Neural-network predictions for materials that may not exist (not calculations).

[ML-r²SCAN+rVV10] Ag5Ti [Cmmm]: DOS(EF) = 0.443 per eV per atom